an ML model of the study of a defect (r2SCAN, against HSE06's band edges, with one trapped carrier's self-interaction removed) gives a Fᵢ center in SiC₂N₄ in Pn3̄m (remark: further charges may be stable) a defect's formation energy in mid-gap, under the growth that favours it of 1.40 eV.
ML-r2SCAN+rVV10 gives the (102) surface of In2SbAs in I-42d a surface energy of 0.60 J/m2.